Estimated by a model fitted to DFT

| formula | symmetry | system | theory | remark | result |
|---|---|---|---|---|---|
| diamond-cubic Ge | Fd-3m | single Zn atom replacing Ge adjacent to B at a site normally held by Ge | surrogate HSE06 | - | energy lowering upon pairing, B_Ge(-1) + Zn_Ge(-2) → B_Ge–Zn_Ge(-3) -0.6 eV |
| bixbyite In2O3 | - | single Mn interstitial adjacent to the Si_In substitutional defect | estimated HSE06 | - | binding energy (Fermi level at the host's own trapped hole's level) -0.6 eV |
| w-AlN | - | Cd on Al's site next to Se on N's site | estimated HSE06 | shallow levels aren't counted | location of ε(+4/+2) above the valence band edge 0.14 eV |
| HfSiO4 | I41/amd | Te on O's site next to interstitial vanadium (V, which isn't a vacancy) | ML-hybrid DFT (HSE06) | - | association energy (> 0 is attractive) for E$_F$ at the CBM 0.17 eV |
| rock-salt MgO | - | C_Mg-Na_Mg complex | surrogate HSE06 | - | binding energy (positive if they attract) (C_Mg(+2) + Na_Mg(-1) → C_Mg–Na_Mg(+1)) 1.29 eV |
| hexagonal GaN | - | nearest-neighbour pair of Ca at a site normally held by Ga and one Fe atom in an interstitial position | ML-predicted HSE06 | - | binding energy of the pair in charge state 0 0.84 eV |
| InGaAs2 | - | Mn(i) [+3], ordered zinc-blende | ML-estimated r2SCAN | - | rate-limiting migration barrier 0.84 eV |
| hexagonal La2O3 | - | Hf_La-P_O complex | ML-predicted HSE06 | - | energy lowering upon pairing, Hf_La(+1) + P_O(+5) → Hf_La–P_O(+6) 0.51 eV |
| HfZrO4 | Pc | C on the O site paired with a Cu_i interstitial, an ordered alloy | ML-predicted HSE06 | - | association energy for C_O(+4) + Cu_i(+1) → C_O–Cu_i(+5) 0.04 eV |
| diamond cubic Si | Fd-3m | Mn interstitial beside a K interstitial | ML-predicted HSE06 | - | pair binding energy at total charge 0 0.39 eV |
| GaSb | - | P on Ga moving with a neighbouring V_Ga with charge -1, zinc-blende | ML-predicted HSE06 | - | energy barrier for diffusion (excluding formation) 2 eV |
| diamond (C) | - | complex of a K interstitial and an O interstitial | ML-HSE06 | - | binding energy (positive if they attract) (Fermi level at the conduction band's bottom) 3.52 eV |
| zinc-blende AlAs | - | N on the As site paired with a As vacancy, q = -3 | surrogate HSE06 | - | hopping barrier for long-range diffusion 2.73 eV |
| α-quartz SiO2 | - | nearest-neighbour pair of Re occupying one Si site and the Li_i defect | ML-predicted HSE06 | - | binding energy (positive if they attract) (Re_Si(0) + Li_i(+1) → Re_Si–Li_i(+1)) 0.32 eV |
| monoclinic HfO2 | P21/c | B_Hf-Cd_Hf complex | ML-estimated HSE06 | - | binding energy (positive if they attract) (B_Hf(0) + Cd_Hf(0) → B_Hf–Cd_Hf(0)) 1.32 eV |
| β-Ga2O3 | C2/m | substitutional Cu on the Ga site adjacent to the Cu-on-Ga substitution | ML-estimated HSE06 | - | neutral-state association energy 0.77 eV |
| zinc-blende InP | F-43m | P substituting for In adjacent to I at a site normally held by P | ML-HSE06 | - | binding energy (Fermi level at the valence band's top) -0.99 eV |
| α-Al2O3 | R-3c | interstitial O paired with substitutional Li on the Al site at nearest-neighbour distance | estimated HSE06 | shallow levels aren't counted | E_C − ε(-2/-4) 3.09 eV |
| ZnGaInO4 | P2/m | Ca-on-Ga substitution next to vanadium at an interstitial site, modeled as an ordered alloy | ML-estimated HSE06 | - | pairing energy (p-type limit, EF = Ev, energy released on pairing) 0.77 eV |
| cubic CeO2 | - | Al on Ce's site next to B on Ce's site | surrogate HSE06 | - | binding energy (positive if they attract) (between neutral defects) 1.14 eV |
| bulk 2H-WSe2 | - | Fe interstitial, q = +2 | ML-predicted r2SCAN | - | migration barrier 0.99 eV |
| rutile SnO2 | - | Mg on Sn's site next to Mo on Sn's site | estimated HSE06 | - | binding energy of the complex formed via Mg_Sn(0) + Mo_Sn(+2) → Mg_Sn–Mo_Sn(+2) 0.62 eV |
| 2H-WS2 | P63/mmc | Ga on S's site next to a vacancy of W | ML-estimated HSE06 | shallow levels aren't counted | location of ε(+1/0) above the valence band edge 0.11 eV |
| Sc2O3 | Ia-3 | interstitial Bi diffusion, bixbyite, charge +5 | ML-estimated HSE06 | - | diffusion barrier 2.43 eV |